Values estimated by a neural network for materials that may not exist:

ML-HSE06 gives Mg₂Mn₃O₈ (R3̄m, #166) an estimated electronic band gap of 3.4 eV.
ML-G0W0 with spin-orbit coupling predicts that ZnCdGe₂Sb₂P₂ (Cc, #9) has an estimated electronic band gap of 0.7 eV.
ML-HSE06 predicts that Tl₆CdNiPdF₁₂ (Cmmm, #65) has an estimated electronic band gap of 3.2 eV.
ML-HSE06 predicts that KZnSiO₂(BO₃) (P2₁2₁2₁, #19) has an estimated electronic band gap of 5.7 eV.
ML-HSE06 predicts that MnFe₂CoBi₂ (Pmc2₁, #26) has an estimated electronic band gap of 0.0 eV.
ML-HSE06 gives CoZr2O5 (Cmcm) an estimated electronic band gap of 4.4 eV.
ML-DD-r2SCANH with spin-orbit coupling predicts that NaSrLuF₆ (Imm2, #44) has an estimated electronic band gap of 11.2 eV.
ML-HSE06 predicts that Ca3Cu2NiSn3Ge6 (P-4) has an estimated electronic band gap of 0.0 eV.
ML-HSE06 predicts that FeMoCl₅F₃ (I4, #79) has an estimated electronic band gap of 1.7 eV.
ML-HSE06 gives PbSn₃Te₄ (Pm3̄m, #221) an estimated electronic band gap of 0.1 eV.
ML-HSE06 predicts that Na₂LiPaS₄ (P2/m, #10) has an estimated electronic band gap of 2.7 eV.
ML-HSE06 gives LiAgOsCl₆ (P3̄1c, #163) an estimated electronic band gap of 1.3 eV.
ML-HSE06 gives LaBi₂RuSe₆ (C2, #5) an estimated electronic band gap of 0.7 eV.
ML-HSE06 gives SrSi₄O₉ (C2, #5) an estimated electronic band gap of 6.6 eV.
ML-HSE06 predicts that BaMn₂Te₃ (Cc, #9) has an estimated electronic band gap of 2.3 eV.
ML-HSE06 gives BaCa₃Se₄ (Pnma, #62) an estimated electronic band gap of 2.8 eV.